Approximate values from a learned model for possibly hypothetical materials (not calculations)

When the silicon(001)–nickel monoaluminide interface, with segregated Al is calculated with ML-r2SCAN with HSE06 band edges (remark: this method failed a lab check), the electron barrier is 0.50 eV.